A fitted model's guesses for real and hypothetical materials.

Al₂N in No. 136 | ML-r2SCAN meta-GGA | largest phonon DOS gap 35 cm⁻¹
Nb₃Ni₅Ge₁₂B₆ in No. 148 | ML-r2SCAN meta-GGA | largest phonon DOS gap 148 cm⁻¹
C₁₇H₁₈N₄S in No. 2 | ML-r²SCAN+rVV10 | largest phonon DOS gap 1251 cm⁻¹
GeAu₂ in No. 194 | ML-r2SCAN meta-GGA | largest phonon DOS gap 8 cm⁻¹
Ra₃CdTc₂O₉ in No. 229 | ML-r²SCAN+U | largest phonon DOS gap 51 cm⁻¹
Sr7TlZn14P16 in P-3m1 | ML-r2SCAN meta-GGA | largest phonon DOS gap 14 cm⁻¹
Bi2ScMn3Se6 in C2/m | ML-r²SCAN+rVV10 | largest phonon DOS gap 6 cm⁻¹
Sr₂BeBiSb in No. 11 | ML-r²SCAN+rVV10 | largest phonon DOS gap 220 cm⁻¹
H₂PdP₂O₇ in No. 14 | ML-r2SCAN meta-GGA | largest phonon DOS gap 1351 cm⁻¹
SrGaSe₃ in No. 2 | ML-r2SCAN meta-GGA | largest phonon DOS gap 18 cm⁻¹
LuSbSe in No. 198 | ML-r2SCAN meta-GGA | largest phonon DOS gap 12 cm⁻¹
Bi3InS6 in Cmc21 | ML-r²SCAN+rVV10 | largest phonon DOS gap 10 cm⁻¹
Ba₁₂AlGa₃As₁₂ in No. 62 | ML-r2SCAN meta-GGA | largest phonon DOS gap 69 cm⁻¹
Sr₂Ge in No. 62 | ML-r2SCAN meta-GGA | largest phonon DOS gap 2 cm⁻¹
Li₆CdCl₈ in No. 69 | ML-r2SCAN meta-GGA | largest phonon DOS gap 0 cm⁻¹
Ba₂Cu₂TeO₇ in No. 4 | ML-r²SCAN+U | largest phonon DOS gap 20 cm⁻¹
CdZnGe2As4 in I-42m | ML-r2SCAN meta-GGA | largest phonon DOS gap 7 cm⁻¹
Co₃SiGe₂As₃ in No. 140 | ML-r2SCAN meta-GGA | largest phonon DOS gap 16 cm⁻¹
CaLaMnTiO₆ in No. 7 | ML-r2SCAN meta-GGA | largest phonon DOS gap 32 cm⁻¹
TaTiFe₄ in No. 164 | ML-r2SCAN meta-GGA | largest phonon DOS gap 1 cm⁻¹
BaPtAsO6 in P312 | ML-r2SCAN meta-GGA | largest phonon DOS gap 70 cm⁻¹
HoPdSb in No. 216 | ML-r2SCAN meta-GGA | largest phonon DOS gap 0 cm⁻¹
Zr₂In in No. 194 | ML-r2SCAN meta-GGA | largest phonon DOS gap 2 cm⁻¹
HfCoB2 in Pnma | ML-r2SCAN meta-GGA | largest phonon DOS gap 162 cm⁻¹